1. Hf2SeS3 (space group C2/m, #12), Se interstitial (Se_{i}), in the growth that favours it most: ML-r2SCAN+rVV10 with HSE06 band edges (remark: further charges may be stable) formation energy with Fermi level in mid gap 1.6 eV